Fr2Sr2Ta2TeO11 (space group P-1), (100) surface, from the bulk band edges by ML-HSE06 → IP 4.8 eV
BaSn3O4 (space group P21/c, #14), (100) facet, from the bulk band edges by ML-HSE06 → IP 5.1 eV
Li2GeS3 (lithium metathiogermanate) (space group Cmc21, #36), (100) facet, from the bulk band edges by ML-r2SCAN → IP 6.2 eV
CaP2O6N2H6 (space group P21/c), (100) surface, from the bulk band edges by ML-r2SCAN → IP 6.7 eV
Ba3Mn2O7 (space group I4/mmm), (001) surface, from the bulk band edges by ML-r2SCAN+U → IP 3.1 eV
Li2S (lithium sulphide) (space group Fm-3m, #225), (111) facet, from the bulk band edges by ML-HSE06 → IP 5.1 eV
SiS2 (space group P-1), (11-1) surface, from the bulk band edges by ML-r2SCAN → IP 6.8 eV
AgMo(PO4)F2 (space group P21/m), (100) surface, from the bulk band edges by ML-r2SCAN → IP 6.6 eV
LaBiV2O8 (space group I-4m2, #119), (100) facet, from the bulk band edges by ML-r2SCAN → IP 7.6 eV
CaNb3Ga3O16 (space group P-1, #2), (01-1) facet, from the bulk band edges by ML-HSE06 → IP 7.7 eV
BiCrO4F (space group P43212), (001) surface, from the bulk band edges by ML-r2SCAN → IP 8.4 eV
α-calcium difluoride, (111) facet, from the bulk band edges by ML-HSE06 → IP 9.6 eV